Machine-learning estimates, not calculations

According to estimated HSE06, the first-neighbour pair formed by the O interstitial and Mg occupying one In site in c-In2O3 (remark: shallow levels aren't counted) has an energy of the +2/+1 transition below the conduction band bottom of 2.37 eV.
At the ML-estimated HSE06 level, a pair made of an interstitial vanadium atom and an interstitial vanadium atom in ferroelectric orthorhombic HfO₂ (remark: shallow levels aren't counted) shows a transition level below conduction band (+3/+2) of 3.22 eV.
At the ML-predicted HSE06 level, the Be-on-Ga substitution with the Co interstitial as its nearest neighbour in zinc-blende GaP (remark: shallow levels aren't counted) shows a 0/-1 level below the conduction band minimum of 0.02 eV.
At the ML-HSE06 level, Nb on In's site next to interstitial F in InGaZnO4 (P2/m) (an ordered alloy) (remark: shallow levels aren't counted) shows a transition level below conduction band (+2/+1) of 2.7 eV.
According to estimated HSE06, substitutional N on the O site with C on the Be sublattice as its nearest neighbour in wurtzite BeO (remark: shallow levels aren't counted) has a depth of the -1/-3 level below the CBM of 1.51 eV.
At the ML-predicted HSE06 level, the Ca_Si-H_i complex in low quartz (SiO2) (remark: shallow levels aren't counted) shows a distance of the +1/0 level below the conduction band of 6.24 eV.
At the estimated HSE06 level, interstitial Ni next to interstitial vanadium (V, which isn't a vacancy) in 3C-SiC (F-43m) (remark: shallow levels aren't counted) shows a trap depth E_c − E_t (+/0) of 0.36 eV.
At the ML-HSE06 level, one N atom in an interstitial position and the Cr interstitial side by side in wurtzite AlN (remark: shallow levels aren't counted) shows a depth of the +2/+1 level below the CBM of 4.23 eV.